Zr2ScNi8Pt6 (P-43m, cubic) was studied in ML-DFT (r2SCAN), where its estimated band gap equals 0.0 eV.
a Pd(001)/Sr2TiO4(001) stack was studied in ML-r2SCAN+rVV10 with HSE06 band edges, where its electron barrier equals 1.3 eV.
The (110) surface of Ba3NTe (Pm-3m, cubic) was studied in ML-DFT (r2SCAN), where its surface energy equals 0.3 J/m2.
The (101) surface of CaHfO3 (P42mc) (from the bulk band edges) was studied in ML-hybrid DFT (HSE06), where its ionization energy equals 6.8 eV.
Within ML-r2SCAN+D3, Te-Se-Sb-Ge glass (35 at.% Se, 7 at.% Sb and 5 at.% Ge, balance Te) (remark: a learned potential made the glass) is found to have an estimated gap without tail states of 1.0 eV.
the CaS(100) [Fm-3m]/InAs(110) [F-43m] interface was studied in ML-r2SCAN+rVV10 with HSE06 band edges, where its valence offset (film less substrate) equals -1.2 eV.
Within ML-r2SCAN with HSE06 band edges, Bi-site vanadium in Bi(BF4)3 (P63/m, hexagonal) (remark: further charges may be stable) is found to have a transition level above valence band (0/-1) of 5.3 eV.
Within ML-r2SCAN+U, Mn2Cu6MoF24 (Aem2) is found to have a shear modulus of 27 GPa.
Within ML-DFT (r2SCAN), vanadium in platinum at 500 K is found to have a free energy of segregation to grain boundaries of 0.0 eV.
Within ML-r2SCAN+rVV10, CdZnS2 (R3m, rhombohedral) is found to have a hole mass of 0.9 m_e.
Within ML-DFT (r2SCAN), Dy3Al8Cr6Ge12 (P2/m, monoclinic) (remark: 4f levels left out) is found to have an estimated band gap of 0.0 eV.
Zn2InSb2 (P-3m1, trigonal) was studied in ML-r2SCAN+rVV10, where its estimated band gap equals 0.0 eV.